Estimates, from a fitted model

Columns: ML-estimated average volume per atom [Å³]; ML-estimated bulk modulus K [GPa]; ML-estimated Debye temperature Θ_D [K]
CeSi$_6$: 18.8, 98, 450
LiNiH: 8.4, 79, 520
Yb5Ni4Si14: 16.2, 113, 390
K$_3$Zn$_2$C$_2$O$_2$: 20, 32.2, 270
Cd3Te2Br2O6: 18.4, 38.3, 210
Bi5Cl7: 30, 22.8, 130
CaH$_6$C$_4$O$_6$: 9.7, 25.0, 370
MoS$_2$Cl$_{12}$: 27, 10.3, 160